| compound | method | remark | E_c − E_F at the interface [eV] |
|---|---|---|---|
| TaB₂(101̄1) on AlInAs₂(100) [zincblende (110)] | ML-r2SCAN+rVV10 with HSE06 band edges | this method failed a lab check | 0.39 |
| Pm-3m TmTl(110) on Pnma Ca2Ge(001) | ML-r2SCAN+rVV10 with HSE06 band edges | this method failed a lab check; 4f levels left out | 0.48 |
| Co₂Si(100) on Zr₃GeO₈(001) | ML-r2SCAN+rVV10 with HSE06 band edges | this method failed a lab check | 1.71 |
| Fm-3m Al(110) on Pm-3m SrTiO3(100), fit 3 | ML-r2SCAN+rVV10 with HSE06 band edges | this method failed a lab check | 0.20 |